The following values are all machine-learning estimates of the named functional's results, rather than calculations or measurements. Some random noise has been added.

At the surrogate r2SCAN level, the best-site segregation energy (interface minus semiconductor interior) for W at an interstitial site at the plane of contact between Re and Si(110) (remark: an idealized interface) is -2.2 eV.
Surrogate r2SCAN | CaBi2 on SiGe(001) with the Be_Si substitutional defect at the interface (remark: an idealized interface) | segregation energy per atom (most stable interface position minus a position inside the semiconductor) | -1.2 eV
When an interface between CaSi and Ge(110) containing substitutional Si on the Ge site (remark: an idealized interface) is treated with surrogate r2SCAN, the solute segregation energy (energy with the dopant at its preferred interface site less that with it in the semiconductor) is about -0.20 eV.
Method: surrogate r2SCAN; property: dopant segregation energy (best interface site relative to the semiconductor interior, negative if the interface is preferred); structure: IrGe on Ge(110) with O at an interstitial site at the interface (remark: an idealized interface); value: -1.3 eV.
The predicted solute segregation energy (energy with the dopant at its preferred interface site less that with it in the semiconductor) for an extra H atom between lattice sites where ZrGe2 meets Si(001) (remark: an idealized interface), using surrogate r2SCAN, is -1.4 eV.
Modelling P on the Si sublattice at the boundary between Si(110) and a film of Sc3In (remark: an idealized interface) with surrogate r2SCAN, one finds that the interfacial segregation energy (energy at the preferred interface site, taking the semiconductor interior as zero) is -1.0 eV.
